Machine-learning estimates, not calculations

titanium dioxide (101) (I41/amd)/titanium nickel tin (110) junction | estimated r2SCAN+rVV10 | work of interfacial separation: 1.7 J/m^2
Fm-3m BaO(100) on F-43m ZnTe(100) | estimated r2SCAN+rVV10 | work of interfacial separation: 0.7 J/m^2
Fm-3m YH2(110) on Fm-3m Na2Te(110) | estimated r2SCAN+rVV10 (remark: this method failed a lab check: work of separation) | work of interfacial separation: 0.9 J/m^2
I4/mcm Zr2Ni(101) on Fm-3m HoS(100) | estimated r2SCAN+rVV10 | work of interfacial separation: 1.9 J/m^2